Within ML-r²SCAN+rVV10, Be$_{3}$MgI$_{2}$Br$_{6}$ (Pnma, no. 62) is found to have an effective mass of electrons of 0.62 m0. Within ML-r2SCAN, Sr$_{6}$MgGeB$_{6}$O$_{18}$ (R-3, no. 148) is found to have an effective mass of electrons of 0.60 m0. BaCo2O4 (Pc) was studied in ML-r²SCAN+U, where its effective mass of electrons equals 17.2 m0. In$_{5}$AuSe$_{8}$ (C2, no. 5) was studied in ML-r²SCAN+rVV10, where its effective mass of electrons equals 0.106 m0. BeSnAsP (Cc) was studied in ML-r2SCAN, where its effective mass of electrons equals 0.37 m0. Within ML-r2SCAN, Sn$_{2}$OIF (Cmmm, no. 65) is found to have an effective mass of electrons of 0.36 m0. TlRb$_{2}$CsCl$_{6}$ (R-3, no. 148) was studied in ML-r²SCAN+rVV10, where its effective mass of electrons equals 1.23 m0. AcAlN2 (P21/c) was studied in ML-r2SCAN, where its effective mass of electrons equals 0.53 m0. Within ML-r²SCAN+rVV10, InScMgTe$_{3}$ (Cmcm, no. 63) is found to have an effective mass of electrons of 0.72 m0. Within ML-r²SCAN+rVV10, O (oxygen) (P2/c, no. 13) is found to have an effective mass of electrons of 2.36 m0. Within ML-r²SCAN+rVV10, Rb$_{2}$TeI$_{4}$ (I-4m2, no. 119) is found to have an effective mass of electrons of 0.61 m0. Within ML-r2SCAN, Ni$_{4}$Ta$_{2}$MgBaO$_{11}$ (P-1, no. 2) is found to have an effective mass of electrons of 5.1 m0.